| Crystal | Symmetry | Method | Result |
|---|---|---|---|
| ZrSiGa2 | Cmcm | ML-r2SCAN | mean atomic volume 17 A^3/atom |
| Ga3 La1 Rh2 S2 Sr2 | No. 139 | ML-r2SCAN | R_min at the reflectivity dip 33 % |